Estimates, from a fitted model

For each compound: ML-estimated optical dielectric constant; ML-estimated thermal conductivity [W/(m K)]; ML-estimated formation enthalpy [eV per atom]
AsNbTeO2 (R-3m): 13 2.0 -1.51
ZnTl2GeSe4: 9 0.53 -0.49
sodium potassium fluoride Na0.7K0.3F: 1.8 6.2 -2.97
Al0.9In0.1N: 4.3 19 -1.47
CPN3: 3.4 13 0.03
Mn2.66Co0.34TeO6: 4.0 3.2 -1.76
GaH6BrO4: 2.5 1.7 -1.25
nickel bismuth oxide Ni7BiO12: 9 4.9 -1.06